# Surrogate-model predictions for known or invented materials (not first-principles results)

Task: estimate the ML-r2SCAN result for TmNi3MoPt7 in C2/m.
Answer: rigidity modulus 90 GPa